## B1 MgO(100) on top of cubic RuGe(100)
ML-r2SCAN+rVV10 results
interface dipole: -1.49 eV